Surrogate-model predictions

{"compound": "ZrO2", "space_group": "P42/nmc", "system": "Ta migration by the vacancy mechanism, tetragonal, on Zr's site, paired with a vacancy of Zr, charge -3", "method": "ML-predicted r2SCAN", "migration enthalpy [eV]": 3.45}
{"compound": "HfSiO4", "system": "Mn interstitial in charge state 0, zircon-type", "method": "estimated r2SCAN", "energy barrier for diffusion (excluding formation) [eV]": 0.53}
{"compound": "TiO2", "space_group": "P42/mnm", "system": "migration of interstitial Pd, rutile, charge 0", "method": "ML-estimated r2SCAN", "activation energy for migration [eV]": 0.73}
{"compound": "HfO2", "system": "Hf-site Fe with an adjacent Hf vacancy [-5], monoclinic", "method": "ML-predicted r2SCAN", "migration barrier [eV]": 2.65}